ML estimates for real and hypothetical materials (not simulated directly):

B–In–Sn–O glass (15.6 at.% B, 13.4 at.% In, 9.2 at.% Sn and 61.8 at.% O); ML-r²SCAN+rVV10 (remark: a learned potential made the glass); E-modulus: 94 GPa
SrBr<sub>2</sub>(001)/NiBr<sub>2</sub>(0001); ML-r²SCAN+rVV10 with HSE06 band edges; valence band discontinuity ΔE<sub>v</sub> (positive if higher in SrBr<sub>2</sub>): 0.4 eV
TiAgH<sub>12</sub>SO<sub>4</sub> (Cccm); ML-r²SCAN+rVV10; hole mass: 9 m0
CdMg2O3 (Cmc21), (021) surface; ML-r²SCAN; IP: 5.6 eV
Cs<sub>4</sub>Rb<sub>4</sub>Po (I4/m); ML-r²SCAN; estimated bandgap energy: 0.0 eV
B-type pentoxide-type Nb<sub>2</sub>O<sub>5</sub>(110) covered by Al(001); ML-r²SCAN+rVV10 with HSE06 band edges; n-type Schottky barrier: 0.4 eV
In(101) on Pd2Si(10−11) (Fe2P structure); ML-r²SCAN+rVV10 (remark: this method failed a lab check); interface separation energy: 1.9 J/m²
AgGa3S2Se2 (P-4m2); ML-r²SCAN+rVV10; isotopically pure average lattice thermal conductivity at 300 K (r2SCAN, BTE): 1.9 W/m·K